Values estimated by a neural network for materials that may not exist:

At the ML-r2SCAN level, the (010) face of Al2MgGeN4 [Pmn2_1, #31] shows an ionization energy of 5.31 eV.

At the ML-r2SCAN+rVV10 level, the (010) face of SnMgRbKTe4 [P2_1/m, #11] shows an ionization energy of 4.35 eV.

At the ML-r2SCAN+rVV10 level, the (20-1) face of AlSeTe [C2, #5] shows an ionization energy of 5.29 eV.

At the ML-r2SCAN level, the (110) face of W2PoO8 [Fd-3m, #227] shows an ionization energy of 8.06 eV.